# ML estimates

Compound  Symmetry  System  Method  Remark  Result
Y5Ge3 on ZnO(10-10)  -  -  ML-r2SCAN with HSE06 band edges  this method failed a lab check  n-type SBH -0.3 eV
amorphous Si51B32P17 oxide  -  -  ML-r2SCAN with HSE06's shift  a learned potential made the glass; this method failed a lab check  predicted optical band gap E_g from the Tauc plot 7.9 eV
Im-3m Mo(100) on R-3m Sb2Te3(0001)  -  -  ML-r2SCAN+rVV10 with HSE06 band edges  this method failed a lab check  n-type SBH -0.1 eV
amorphous Fe45Zr35Si20 oxide  -  -  ML-r2SCAN+rVV10  a learned potential made the glass  ρ 4.6 g/cm3
cubic Sr3BiN(110)/cubic SrSe(100) heterojunction  -  -  ML-r2SCAN+rVV10 with HSE06 band edges  -  valence band offset (Sr3BiN relative to SrSe) 2.7 eV
Zr2GaN(150) slab  No. 63  -  ML-DFT (r2SCAN)  -  vacuum work function 3.5 eV
Pb(111) in contact with PdCoO2(01−12)  -  -  ML-r2SCAN+rVV10  this method failed a lab check  work of separation 1.3 J m-2
Li2LaCeSe4  No. 38  -  ML-DFT (r2SCAN)  without LO-TO splitting  maximum zone-center phonon frequency (no LO-TO splitting) 339 cm⁻¹
PtB2S4O16  No. 2  at T = 300 K  ML-r2SCAN+rVV10  -  isotope-pure lattice thermal conductivity (LTC) 2.3 W m-1 K-1
Ca10Y2Al13Si6  P-1  (01-1) surface  ML-DFT (r2SCAN)  -  surface energy per unit area 0.9 J m-2
Ca2La6Y3In9Cu6B2  No. 25  -  ML-DFT (r2SCAN)  -  bulk modulus K 61 GPa
tetragonal Pb2ZrTiO6(110) [perovskite (100)]/cubic CaTe(100) heterojunction  -  -  ML-r2SCAN+rVV10 with HSE06 band edges  -  valence band offset (Pb2ZrTiO6 relative to CaTe) -2.4 eV
Pd5Se8(110) slab  No. 216  -  an ML model of the study of adsorption in HSE06 (starting from r2SCAN's structures)  -  energy of fluorine adsorption with the Heyd–Scuseria–Ernzerhof (HSE06) functional 0.6 eV
Ni2RhIr3  No. 15  -  ML-DFT (r2SCAN)  -  shear modulus μ 150 GPa
FeYAlF6  No. 5  -  ML-r2SCAN+U  -  effective mass of electrons 11 m0
Zr3Co on AlGaN2(000-1)  -  -  ML-DFT (r2SCAN)  -  interfacial energy γ -1.1 J m-2